Approximate values from a learned model for materials that may not exist.

- a-In–Ge–Se (14 at.% In, 45 at.% Ge and 41 at.% Se): ML-r²SCAN+rVV10 (remark: a learned potential made the glass) formation energy -0.2 eV/atom